Estimates only: a machine-learned model predicted what each named method would give, and no value below is a calculation or measurement. Some random noise has been added.

Note that the ML-predicted r2SCAN+rVV10 relaxed work of separation for In (101) bonded to ZrC (110) (rock salt structure) with a sheet density of 4.8e14 N atoms per cm² in between (remark: this method has passed no lab check, and failed one on pairs that react) is 1.4 J m⁻².
Note on the B-vacancy pair (Bᵢ–Vac_S) in tungstenite (tungsten disulphide) (P6₃/mmc): complex binding energy for neutral defects (positive = bound) with ML-predicted hybrid DFT (HSE06) is 3.30 eV.
The value we adopt for the ML-predicted hybrid DFT (HSE06) complex binding energy (neutral pair from neutral constituents, isolated defects minus complex) of Ba on Al's site next to interstitial Zr in zinc-blende AlAs (F-43m) is about 2.8 eV.
System: the TiAl2 (relaxed from COD 1528043)/Si (110) heterointerface hosting the W interstitial (remark: an idealized interface); functional: ML-predicted DFT (r2SCAN); segregation energy (final minus initial energy as the dopant leaves the semiconductor interior for the best interface site): -2.1 eV.
With the ML-predicted hybrid DFT (HSE06) functional, the pairing energy (neutral pair from neutral constituents, positive = bound) for beryllium replacing germanium complexed with zinc at an interstitial site in zinc-blende SiGe (modeled as an ordered alloy) works out to 2.0 eV.
